Estimated by a model fitted to DFT

hexagonal CrSb(10-10)/cubic GaN(111)B / surrogate r2SCAN+rVV10 (remark: this method failed a lab check: work of separation) / interface separation energy 1.9 J/m2